{"compound": "Sb8Te3S9", "space_group": "P-1", "system": "S and Te on each other's sites, charge: 0", "method": "ML-r2SCAN+rVV10", "E_f (close antisite pair) [eV]": -0.07}
{"compound": "ZrSeI6O16", "space_group": "P21/m", "system": "O and Se on each other's sites, charge: 0", "method": "ML-r2SCAN meta-GGA", "E_f (close antisite pair) [eV]": 6.60}
{"compound": "YVO4", "space_group": "No. 13", "system": "Y–V exchange defect, charge: 0", "method": "ML-r2SCAN meta-GGA", "E_f (close antisite pair) [eV]": 3.52}
{"compound": "ordered Y3Al0.8In1.2Si4Ni2", "space_group": "No. 69", "system": "pair of Ni_In and In_Ni antisite defects, charge: 0", "method": "ML-r2SCAN meta-GGA", "E_f (close antisite pair) [eV]": 1.44}
{"compound": "Gd2SiO5", "space_group": "P21/c", "system": "Gd and Si on each other's sites, charge: 0", "method": "ML-r2SCAN meta-GGA", "E_f (close antisite pair) [eV]": 4.83}
{"compound": "Y3MgCuAu2In2", "space_group": "Amm2", "system": "Cu and Au on each other's sites, charge: 0", "method": "ML-r2SCAN meta-GGA", "E_f (close antisite pair) [eV]": 0.39}
{"compound": "CaSiAs2", "space_group": "No. 122", "system": "pair of Si_Ca and Ca_Si antisite defects, charge: 0", "method": "ML-r2SCAN meta-GGA", "E_f (close antisite pair) [eV]": 2.66}
{"compound": "Ac2Ge2O7", "space_group": "No. 12", "system": "pair of Ac_Ge and Ge_Ac antisite defects, charge: 0", "method": "ML-r2SCAN meta-GGA", "E_f (close antisite pair) [eV]": 3.92}
{"compound": "MgW", "space_group": "Pmma", "system": "W and Mg on each other's sites, charge: 0", "method": "ML-r2SCAN meta-GGA", "E_f (close antisite pair) [eV]": 2.01}
{"compound": "V11Ge8", "space_group": "No. 62", "system": "Ge–V exchange defect, charge: 0", "method": "ML-r2SCAN meta-GGA", "E_f (close antisite pair) [eV]": 2.69}
{"compound": "CsUO2(NO3)3", "space_group": "No. 167", "system": "pair of Cs_U and U_Cs antisite defects, charge: 0", "method": "ML-r2SCAN meta-GGA", "E_f (close antisite pair) [eV]": 7.11}
{"compound": "LaRu2Be6", "space_group": "No. 65", "system": "pair of La_Ru and Ru_La antisite defects, charge: 0", "method": "ML-r2SCAN meta-GGA", "E_f (close antisite pair) [eV]": 4.25}